ML-r²SCAN+rVV10 with HSE06 band edges gives Mn vacancy in Mn7Cu4Ge2Te8S6 in I-4 (remark: further charges may be stable) a transition level above valence band (0/-1) of 0.2 eV. ML-hybrid DFT (HSE06) predicts that a sodium-for-calcium substitution (Na_Ca) in calcium metavanadate in C2/m (remark: further charges may be stable) has a transition level above valence band (0/-1) of 0.9 eV. ML-r²SCAN+rVV10 with HSE06 band edges predicts that F on S's site in BeGa2S4 in I-42m (remark: further charges may be stable) has a transition level above valence band (0/-1) of 2.2 eV. ML-r²SCAN+rVV10 with HSE06 band edges gives a lithium-for-mercury substitution (LiHg) in As4Bi4HgSe in R3m (remark: further charges may be stable) a transition level above valence band (0/-1) of 0.0 eV.